* CdSiAg2Hg3S7 [Pmn21, no. 31]: ML-r²SCAN+rVV10 average lattice thermal conductivity κ_L at 300 K without isotope scattering (Boltzmann transport equation, r2SCAN) 0.33 W/(m·K)
* AlN(000-1) contacted by AuAl2: ML-r²SCAN with HSE06 band edges (remark: this method failed a lab check) n-type barrier height 2.45 eV
* AcIrO5 [C2/c, no. 15]: ML-HSE06 hybrid DFT estimated E_g 1.01 eV
* glassy germanium-tellurium-sulfur (6 at.% Ge, 48 at.% Te and 46 at.% S): ML-r²SCAN+rVV10 (remark: a learned potential made the glass) mass density 4.29 g/cc
* Mg4Zn17Rh15 [P4/mmm]: ML-r2SCAN meta-GGA formation enthalpy -0.44 eV/atom
* CoPdSe4 [P2/m, no. 10]: ML-r²SCAN+rVV10 formation enthalpy -0.33 eV/atom
* RuCuZnAl [Pmmm, no. 47]: ML-r2SCAN meta-GGA formation enthalpy -0.35 eV/atom
* NaNiAgMoO4 [R-3m, no. 166]: ML-r2SCAN meta-GGA modulus of elasticity in shear 45.2 GPa
* YSc2Pd3 [P4/mmm]: ML-r2SCAN meta-GGA room-temperature resistivity 13.8 μΩ cm
* glassy Al20.5Si10.4Ta5O64.1: an ML model of a learned potential mass density 3.45 g/cc
* RhSb2 [Pnnm]: ML-DFT (PBEsol) modulus of elasticity in shear 59 GPa
* As2Os2O9 [Cc, no. 9]: ML-r²SCAN+rVV10 formation enthalpy -1.16 eV/atom
* AgHg2InSe4 [I-4], In on Ag's site: ML-HSE06 hybrid DFT (remark: further charges may be stable) E(+1/0) - E_VBM 0.38 eV
* BeSnP2 [P-4m2, no. 115]: ML-r2SCAN meta-GGA ε_elec from r2SCAN 9.8
* Ba2Mg3As2 [P21/c, no. 14]: ML-r²SCAN+rVV10 estimated E_g 0.00 eV
* SrCdHf2O6 [Pmn21, no. 31]: ML-r2SCAN meta-GGA formation enthalpy -3.22 eV/atom
* glassy germanium-phosphorus-tellurium-selenium (35 at.% Ge, 5 at.% P, 29 at.% Te and 31 at.% Se): ML-r²SCAN with HSE06's shift (remark: a learned potential made the glass; this method failed a lab check) estimated Tauc gap 0.77 eV
* In [I4/mmm], dilute Ge solute: ML-r2SCAN meta-GGA ΔH_sol (elemental solute reference) 0.75 eV
* CuBeB14 [Imma, no. 74]: ML-r2SCAN meta-GGA formation enthalpy 0.02 eV/atom
* amorphous SiO2/HfO2 stack with an oxide layer whose cations are 75% cerium and 25% molybdenum: ML-r2SCAN meta-GGA (remark: a learned potential made the glass; this method failed a lab check; the HfO2 is largely crystalline) V_th shift -0.474 V
* CrNbF6 [P-31c, no. 163]: ML-r2SCAN meta-GGA effective mass of holes 11.2 mₑ
* Fd-3m LaRh2(100) on R-3m NaLuS2(10-14): ML-r²SCAN+rVV10 with HSE06 band edges (remark: this method failed a lab check) n-type barrier height 0.83 eV
* potassium aluminum tetrafluoride [I-4, no. 82]: ML-r²SCAN+rVV10 bulk modulus B 22.1 GPa
* Rb2ZnGeTe4 [P-1, no. 2]: ML-r²SCAN+rVV10 effective mass of holes 0.93 mₑ
* Ba2Al3Si9Ni4Rh12 [P-6m2, no. 187]: ML-DFT (PBEsol) room-temperature resistivity 23.3 μΩ cm
* Rb5CoSe4 [Cmc21], As on Se's site: ML-r²SCAN with HSE06 band edges (remark: further charges may be stable) E(0/-1) - E_VBM 1.53 eV
* IrNi2Sn2(001) surface [Pnma, no. 62]: ML-r2SCAN meta-GGA energy of adsorption of CO (r²SCAN meta-GGA) -2.05 eV
* Tl3Fe(AsO4)4 [Pm, no. 6]: ML-HSE06 hybrid DFT estimated E_g 2.53 eV
* Al2VBP2O12 [P63/m]: ML-r2SCAN meta-GGA high-frequency dielectric constant ε_∞ 3.19
* PdAs2(100) [Pa-3] with a SnS(100) [Pnma] overlayer: ML-r²SCAN+rVV10 (remark: this method failed a lab check) ideal work of separation 0.55 J m⁻²
* Mn2Cu3GeSb6S15 [Cmc21, no. 36]: ML-HSE06 hybrid DFT estimated E_g 1.66 eV
* Zr2NbMn9 [R-3m, no. 166]: ML-r2SCAN meta-GGA plasma energy ħω_p 1.38 eV